Au (111) on top of CaO (110) by ML-r2SCAN+rVV10 with HSE06 band edges -> n-type Schottky barrier 2.85 eV
glassy zirconium lanthanum oxide (La/(Zr+La) = 0.07) by ML-r2SCAN with HSE06's shift (remark: a learned potential made the glass; this method failed a lab check) -> estimated E_Tauc 5.10 eV
K on SiGe(110) by ML-r2SCAN with HSE06 band edges (remark: this method failed a lab check) -> n-type Schottky barrier 0.84 eV
Ca3 Pd1 Pt8 (R-3m) by ML-PBEsol -> bulk resistivity at room temperature 33.8 micro-ohm cm
In7 Rh4 Y3 (C2/m), (001) slab by ML-RPBE -> RPBE adsorption energy of N -0.04 eV
Br1 H1 O6 Pb2 (P1) by ML-r2SCAN -> estimated band gap Eg 3.05 eV
glassy silicon boron aluminum barium oxide (B/(Si+B+Al+Ba) = 0.35, Al/(Si+B+Al+Ba) = 0.2, Ba/(Si+B+Al+Ba) = 0.07) by ML-r2SCAN+rVV10 (remark: a learned potential made the glass) -> Young modulus 50.8 GPa
junction between InAs1−xSbx (x = 0.125) and GaAs, strained to GaAs (110) by ML-HSE06 + SOC (remark: this method failed a lab check) -> VBM of InAs0.875Sb0.125 relative to GaAs 0.65 eV
ordered Rb0.5Li0.5NO3 (P2_12_12_1) by ML-HSE06 -> ΔEf -0.93 eV per atom
Pd3 Sc8 Tb3 (Cmcm) by ML-r2SCAN -> elastic shear modulus 25.0 GPa
monoclinic HfZrO4 (001) [ferroelectric hafnia (100)]/Bi2OS2 (001) junction by ML-r2SCAN+rVV10 with HSE06 band edges -> VBM of HfZrO4 relative to Bi2OS2 -2.60 eV
glassy LaBAlON (21.9 at.% La, 10.3 at.% B, 9.1 at.% Al, 52.3 at.% O and 6.5 at.% N) by ML-r2SCAN with HSE06's shift (remark: a learned potential made the glass; this method failed a lab check) -> estimated E_Tauc 4.59 eV
Li11Nb12O36 (P1) by ML-r2SCAN+rVV10 -> estimated band gap Eg 0.54 eV
Al1 B1 Mn1 O4 (Pnma), neutral oxygen vacancy (VO), O-rich chemical potentials by ML-r2SCAN -> formation energy E_f 6.32 eV
In0.125Al0.125Ga0.75As/AlAs on InP(001) by ML-HSE06 + SOC (remark: this method failed a lab check) -> VBM of In0.125Al0.125Ga0.75As relative to AlAs 0.47 eV
junction between Ge and Ge1−xSnx (x = 0.03125), strained to Si0.25Ge0.75 (001) by ML-HSE06 + SOC (remark: this method failed a lab check) -> CBM of Ge0.96875Sn0.03125 relative to Ge -0.05 eV